Rough figures, taken from calculations and perturbed at random

- zinc blende SiC, (O_C–C_Si) defect complex: approximate DFT-HSE06 (1+/2+) thermodynamic transition level above the valence band edge 1.41 eV